- SrInS₄ (P1̄, no. 2): ML-r²SCAN+rVV10 estimated dE_g^dir/d ln V -0.24 eV
- Ag₂B₃Se₅ (P3̄m1, no. 164): ML-DFT-r2SCAN cohesive energy (E_coh) 3.79 eV atom⁻¹
- LaGd₃Al₄C₄O₄ (P6₃mc, no. 186): ML-DFT-r2SCAN hole-polaron mass m_pol 1.34 mₑ
- La₃Mg₂Pd₂Rh₂ (R3̄, no. 148): ML-DFT-r2SCAN ε2^inter(1.5 eV) 22.2
- ZrHf₄Pd₂ (P4mm, no. 99): ML-DFT-r2SCAN cohesive energy (E_coh) 6.07 eV atom⁻¹
- K₂CsAlCl₆ (P3̄m1, no. 164): ML-r²SCAN+rVV10 shifted to the HSE06 gap direct-transition absorption onset at α = 10 × 10⁴ cm⁻¹ 7.24 eV
- YRu₂Ga₂ (I4/mmm, no. 139): ML-DFT-r2SCAN 12 component of the elastic stiffness tensor in Voigt notation 128 GPa
- YPd₄CuMg₂ (R3̄m, no. 166): ML-DFT-r2SCAN R at λ = 633 nm 60.0 %